Estimates for ideal, clean interfaces

We ran ML-estimated r2SCAN+rVV10 on PaN (100) covered by Ta2Ni (110) and found that its work of separation W_sep is 3.46 J/m².
We ran ML-estimated r2SCAN+rVV10 on Fm-3m MgO(100) on Cmce KO(010) and found that its work of separation W_sep is 0.37 J/m².